Surrogate-model predictions

Formula & Method & Remark & Work of separation [J/m²] \\
\hline
Pnma Pt$_{2}$Ge$_{3}$(100) deposited on R32 trinickel diselenide (01$\bar{1}$2) & ML-r²SCAN+rVV10 & - & 1.66 \\
P$\bar{6}$2m palladium silicide (11$\bar{2}$1) deposited on P$\bar{3}$m1 SrZn$_{2}$P$_{2}$(0001) & ML-r²SCAN+rVV10 & this method failed a lab check: work of separation & 1.45 \\
R$\bar{3}$m HgIn(10$\bar{1}$4) deposited on Pm$\bar{3}$m Ba$_{3}$SnO(100) & ML-r²SCAN+rVV10 & - & 1.46 \\
P6$_{3}$/mmc Mo$_{2}$GaC(0001) deposited on P4/nmm tungsten trioxide (001) & ML-r²SCAN+rVV10 & this method failed a lab check: work of separation & 1.67 \\